La2ICl5 (Pm) by ML-r2SCAN+rVV10 => CBM effective mass 32 mₑ
CsLiBe2I6 (cesium lithium beryllium iodide) (P1) by ML-r2SCAN+rVV10 => CBM effective mass 0.92 mₑ
CsGaSiSe4 (P6_3) by ML-r²SCAN => CBM effective mass 0.82 mₑ
ZnIr2F8 (zinc iridium fluoride) (P-3) by ML-r2SCAN+U+rVV10 => CBM effective mass 2.20 mₑ
C9H7Cl2NS (P-1) by ML-r2SCAN+rVV10 => CBM effective mass 5.1 mₑ
KGeSi2As3 (C2/m) by ML-r2SCAN+rVV10 => CBM effective mass 0.46 mₑ
C11H12Cl2Ti2OF2 (P-1) by ML-r2SCAN+rVV10 => CBM effective mass 22.2 mₑ
CoTe(PO4)2 (P-1) by ML-r2SCAN+U => CBM effective mass 6.1 mₑ
RbClO2 (Cmcm) by ML-r²SCAN => CBM effective mass 1.15 mₑ
Cs5BiMoO7 (cesium bismuth molybdenum oxide) (P-4m2) by ML-r2SCAN+rVV10 => CBM effective mass 2.12 mₑ
LiBO2 (lithium metaborate) (C2/m) by ML-r²SCAN => CBM effective mass 0.68 mₑ
La2(CN2)3 (R-3c) by ML-r²SCAN => CBM effective mass 2.11 mₑ